Estimates from a network trained on simulations for known or invented materials.

With ML-r²SCAN+U, we obtain for Sr2MnSnO6 [Fm-3m] an effective mass of electrons of 0.44 m_0.
Calculations on a missing O atom (v(O)) in CaO6PdTe [P312, trigonal] with ML-r²SCAN with HSE06 band edges (remark: further charges may be stable) yield a (+1/0) donor level above the valence band of 1.53 eV.
Calculations on In incorporated on the Cd sublattice (In(Cd)) in Cd2Te3Zn [Cc, monoclinic] with ML-r²SCAN+rVV10 with HSE06 band edges (remark: further charges may be stable) yield a (+1/0) donor level above the valence band of 1.72 eV.
Calculations on Cr3Rh3S8 (100) [P-1, triclinic] with ML-r²SCAN yield an E_ads of OOH (r2SCAN) of 3.52 eV.
With ML-r²SCAN+rVV10 with HSE06 band edges, we obtain for a missing O atom (v(O)) in HLaO6Se2 [Cc, monoclinic] (under the most favorable growth conditions for the defect) (remark: further charges may be stable) a midgap formation energy of 1.49 eV.
With ML-r²SCAN+rVV10 with HSE06 band edges, we obtain for the hexagonal Ru(0001)/orthorhombic Ca2Si(001) interface (remark: this method failed a lab check) a ΦBn of 0.40 eV.
With ML-r²SCAN+rVV10, we obtain for Ba3CaLa3Se8 [R-3m, rhombohedral] an estimated bandgap of 0.00 eV.
Calculations on AsCdCsO4 [R-3, rhombohedral] with ML-HSE yield an estimated bandgap of 4.35 eV.
With ML-HSE, we obtain for O incorporated on the N sublattice (O(N)) in aluminium nitride [P6_3mc, hexagonal] (remark: further charges may be stable) a (+1/0) donor level above the valence band of 5.15 eV.
With ML-r²SCAN+rVV10 with HSE06 band edges, we obtain for the cubic CaF2(111)/orthorhombic RuAl2(111) heterojunction a VBO (film − the substrate) of -6.97 eV.
Calculations on crystalline Tc3Ta on amorphous Al2O3 with ML-r²SCAN (remark: a learned potential made the glass; this method failed a lab check) yield an effective work function of the metal on the dielectric of 4.37 eV.
Calculations on B2Cu2KS6Sc [P6_3/m, hexagonal] with ML-HSE yield a static dielectric constant κ of 7.8.